Q: What does ML-r2SCAN+rVV10 give for C14H26N4O8S (P1)?
A: The C11 is 29 GPa.

Task: estimate the ML-DFT-r2SCAN result for Mn12Np2N7 (P-6).
Answer: C11 223 GPa

Q: What does ML-DFT-r2SCAN give for CoHf12Si3 (Pmmm)?
A: The C11 is 199 GPa.

Task: estimate the ML-r2SCAN+rVV10 result for Rb4TbSbS5 (I4mm).
Answer: C11 57 GPa

Q: What does ML-DFT-r2SCAN give for ScHfCo2 (P4/mmm)?
A: The C11 is 235 GPa.

Q: What does ML-DFT-r2SCAN give for Sc3FeAs2Ge3 (P-62m)?
A: The C11 is 165 GPa.

Q: What does ML-DFT-r2SCAN give for CaNaN (Pnma)?
A: The C11 is 102 GPa.

Task: estimate the ML-r2SCAN+U result for Mn5GeO12 (Cmmm).
Answer: C11 528 GPa

Q: What does ML-DFT-r2SCAN give for Ca4La8Al3Ga9O36 (P4mm)?
A: The C11 is 292 GPa.

Q: What does ML-DFT-r2SCAN give for Ti3W (P-6m2)?
A: The C11 is 232 GPa.

Task: estimate the ML-DFT-r2SCAN result for Ni2Y3Ge2 (Immm).
Answer: C11 139 GPa

Q: What does ML-DFT-r2SCAN give for silver gallium selenide (I-42d)?
A: The C11 is 76 GPa.

Task: estimate the ML-r2SCAN+rVV10 result for RuPo (Fm-3m).
Answer: C11 216 GPa

Task: estimate the ML-DFT-r2SCAN result for Au2AsS2 (Pc).
Answer: C11 51 GPa

Q: What does ML-DFT-r2SCAN give for Au3F8 (P21/c)?
A: The C11 is 46 GPa.

Task: estimate the ML-DFT-r2SCAN result for rubidium hexafluorostannate (P63mc).
Answer: C11 41 GPa